Crystal & Theory & Remark & Unrelaxed W_sep [J m⁻²] \\
\hline
a-ZrO2 with a crystalline Sc3Zr metal gate, with 2 interfacial O atoms per nm² & ML-r²SCAN & a learned potential made the glass & 4.91 \\
a-HfO2 with a CoTa metal gate, with 4.5 interfacial O atoms per nm² & ML-r²SCAN & a learned potential made the glass & 3.35 \\
a-SiO2 with a TaPd metal gate & ML-r²SCAN & a learned potential made the glass & 0.93 \\
a-HfO2 with a crystalline Pd metal gate, with 7 interfacial O atoms per nm² & ML-r²SCAN & a learned potential made the glass & 1.80 \\
a-HfO2 with a crystalline Hf3WC4 metal gate & ML-r²SCAN & a learned potential made the glass & 2.05 \\
a-HfO2 with a crystalline Sr3Ir metal gate, with 7 interfacial O atoms per nm² & ML-r²SCAN & a learned potential made the glass & 2.81 \\
a-Al2O3 with a crystalline V3AlN4 metal gate, with 4.5 interfacial O atoms per nm² & ML-r²SCAN & a learned potential made the glass & 3.67 \\
CdOs on amorphous ZrO2 & ML-r²SCAN & a learned potential made the glass & 0.65 \\
a-Al2O3 with an In3Cd metal gate & ML-r²SCAN & a learned potential made the glass & 0.45 \\
a-Al2O3 with a crystalline VN metal gate, with 2 interfacial O atoms per nm² & ML-r²SCAN & a learned potential made the glass & 2.33 \\
a-Al2O3 with a crystalline TiTa metal gate & ML-r²SCAN & a learned potential made the glass & 3.84 \\
a-SiO2 with a VHf metal gate & ML-r²SCAN & a learned potential made the glass & 3.05 \\
largely disordered Pb on amorphous HfSiO4 with 7 O/nm² between them & ML-r²SCAN & a learned potential made the glass & 2.02 \\
a-HfO2 with a V3Ru metal gate, with 2 interfacial O atoms per nm² & ML-r²SCAN & a learned potential made the glass & 3.34 \\
crystalline NbRu on amorphous HfO2 with 4.5 O/nm² between them & ML-r²SCAN & a learned potential made the glass & 3.16 \\
Mg3Ca on amorphous Al2O3 with 7 O/nm² between them & ML-r²SCAN & a learned potential made the glass & 2.60 \\
a-Al2O3 with a crystalline Nb3VC4 metal gate, with 2 interfacial O atoms per nm² & ML-r²SCAN & a learned potential made the glass & 2.20 \\
a-ZrO2 with a crystalline Nb3HfN4 metal gate & ML-r²SCAN & a learned potential made the glass & 2.34 \\
a-HfO2 with a crystalline W3AlC4 metal gate & ML-r²SCAN & a learned potential made the glass & 1.95 \\
a-Al2O3 with a crystalline YZrN2 metal gate & ML-r²SCAN & a learned potential made the glass & 1.92 \\
a-ZrO2 with a largely disordered RuSc metal gate & ML-r²SCAN & a learned potential made the glass & 4.85 \\
a-ZrO2 with a Tc3Sc metal gate & ML-r²SCAN & a learned potential made the glass & 3.87 \\
a-SiO2 with a Pb3La metal gate & ML-r²SCAN & a learned potential made the glass & 0.50 \\
a-HfO2 with an AuMg metal gate & ML-r²SCAN & a learned potential made the glass & 2.03 \\